A fitted model's guesses for materials that may not exist (not first-principles results).

## orthorhombic cesium francium iodide CsFr$_3$I$_4$ [Cmmm, No. 65]
ML-HSE06 results
estimated bandgap: 4.58 eV

## monoclinic Rb$_3$Se$_2$S [P2$_1$/m, No. 11]
ML-r2SCAN results
E$_{form}$: -1.12 eV/atom

## GaSb/GaAs heterojunction on In$_{0.8125}$Ga$_{0.1875}$P(110)
ML-HSE06 with spin–orbit coupling results
remark: this method failed a lab check
CBM of the second layer relative to the first layer: -0.39 eV

## orthorhombic Y-W-Ca compound YWCa$_2$ [Pnma, No. 62]
ML-r2SCAN, quasi-harmonic to first order results
mean linear thermal expansion coefficient at 300 K from r2SCAN: 13.1 ×10⁻⁶ K⁻¹